Machine-learning estimates, not calculations

rhombohedral MoB2(10-14)/MAX-phase Ti2GaN(0001) was studied in ML-r2SCAN+rVV10, where its work of interfacial separation equals 5.11 J m-2.
Within ML-r2SCAN+rVV10, P6/mmm VB2(10-12) on P4/mmm TiAl(001) is found to have a work of interfacial separation of 5.59 J m-2.
tetragonal BaTiO3(210)/hexagonal SrAgP(10-10) was studied in ML-r2SCAN+rVV10, where its work of interfacial separation equals 1.01 J m-2.
Within ML-r2SCAN+rVV10, cubic YZn(111)/hexagonal Re(0001) is found to have a work of interfacial separation of 3.32 J m-2.
Within ML-r2SCAN+rVV10, P42/mnm CoF2(100) on F-43m ZnS(110) is found to have a work of interfacial separation of 0.51 J m-2.
Within ML-r2SCAN+rVV10, cubic TiIr3(100)/α-B6O(10-11) (remark: this method failed a lab check: work of separation) is found to have a work of interfacial separation of 4.11 J m-2.
Within ML-r2SCAN+rVV10, cubic TmMg(100)/CrSi2-type TaGe2(10-11) is found to have a work of interfacial separation of 3.25 J m-2.
Ti(0001) on NaTaO3(001) (orthorhombic perovskite structure) was studied in ML-r2SCAN+rVV10 (remark: this method failed a lab check: a work of adhesion's change between two substrates), where its work of separation (WoS) equals 2.64 J m-2.
Within ML-r2SCAN+rVV10, cubic LuRh2(100)/tetragonal TiAl3(001) is found to have a work of interfacial separation of 4.56 J m-2.
Within ML-r2SCAN+rVV10, R-3m As(0001) on Cmcm Zr3AlN(021) is found to have a work of interfacial separation of 2 J m-2.
cubic MgAu(111)/cubic GaAs(111)B was studied in ML-r2SCAN+rVV10 (remark: this method failed a lab check: work of separation), where its work of interfacial separation equals 1.6 J m-2.
cubic SrMg(110)/tetragonal Nb3Si2(110) was studied in ML-r2SCAN+rVV10, where its work of interfacial separation equals 2.37 J m-2.